Machine-learning estimates, not calculations

In0.5Ga0.5As, with In and Ga in alternate (001) planes (the real alloy is mostly random), one Cr atom in an interstitial position immediately neighbouring a single Li atom replacing Ga
functional: ML-predicted HSE06
binding energy of the pair in charge state 0: 1.59 eV

wurtzite AlN, Te replacing a N atom paired with the Al vacancy
functional: surrogate HSE06
binding energy (positive if they attract) (Te_N(+1) + v_Al(-1) → Te_N–v_Al(0)): 4.84 eV

BN (F-43m), nearest-neighbor pair of a Re atom occupying a B site and F replacing a N atom
functional: ML-HSE06
stabilization energy of the pair in F_N(0) + Re_B(-1) → F_N–Re_B(-1): 3.19 eV

cubic Y2O3 (Ia-3), Ag_Y-Hf_Y complex
functional: ML-estimated HSE06
remark: shallow levels aren't counted
0/-1 charge-state transition energy above the VBM: 1.57 eV

silicon, C_i-Cr_i complex
functional: estimated HSE06
remark: shallow levels aren't counted
location of ε(+1/0) above the valence band edge: 0.25 eV

β-Ga2O3, nearest-neighbour pair of one Ni atom in an interstitial position and the Fe-on-Ga substitution
functional: estimated HSE06
remark: shallow levels aren't counted
(0/-1) level measured from the valence band maximum: 3.76 eV

4H-SiC, Zn on C's site next to interstitial O
functional: ML-predicted HSE06
binding energy (positive if they attract) (Fermi level at the conduction band's bottom): -0.9 eV

baddeleyite-type HfO2, Y substituting for Hf paired with interstitial Li
functional: estimated HSE06
remark: shallow levels aren't counted
thermodynamic charge transition level (+1/0) from the valence band: 0.28 eV